compound; functional; remark; work of separation [J/m²]
P-62m CaAgP(10-10) on R-3m Al4C3(0001); ML-r2SCAN+rVV10; this method failed a lab check; 1.04